Estimated by a model fitted to DFT

{"compound": "Os(0001) coating on Ti₂N(110)", "method": "ML-r2SCAN+rVV10", "remark": "this method has passed no lab check, and failed one on pairs that react", "separation work [J/m2]": 4.16}
{"compound": "hexagonal Tc(101̄1) on top of hexagonal AgCoO₂(0001)", "method": "ML-r2SCAN+rVV10", "remark": "this method failed a lab check: work of separation", "ideal work of separation (W_sep) [J/m2]": 3.04}